Learned estimates of DFT results for real and hypothetical materials (not first-principles results)

We ran ML-r2SCAN on Sr in the Ti matrix (T = 600 K) and found that its GB segregation free energy is -0.49 eV. We ran ML-r2SCAN on Al and Ir on each other's sites in CaIr2Al10 (Cmcm) (charge: 0) and found that its energy cost of swapping two nearby atoms is 1.88 eV.